Surrogate-model predictions for known or invented materials

Calculations on a-SiO2/(Ta,C)Ox/a-HfO2 (Ta:C = 75:25 in the interlayer) with ML-r2SCAN meta-GGA (remark: a learned potential made the glass; this method failed a lab check; the HfO2 is largely crystalline) yield a threshold voltage shift of -0.316 V. With ML-r2SCAN meta-GGA, we obtain for a-SiO2/(Tm,Al)Ox/a-HfO2 (Tm:Al = 75:25 in the interlayer) (remark: a learned potential made the glass; this method failed a lab check; the HfO2 is largely crystalline) a threshold voltage shift of -0.184 V. Calculations on amorphous SiO2/HfO2 with an oxide layer of 50% Cs and 50% Y with ML-r2SCAN meta-GGA (remark: a learned potential made the glass; this method failed a lab check; the HfO2 is largely crystalline) yield a threshold voltage shift of -1.211 V. Calculations on amorphous SiO2/HfO2 with an oxide layer of 75% Ba and 25% La with ML-r2SCAN meta-GGA (remark: a learned potential made the glass; this method failed a lab check; the HfO2 is largely crystalline) yield a threshold voltage shift of -1.213 V.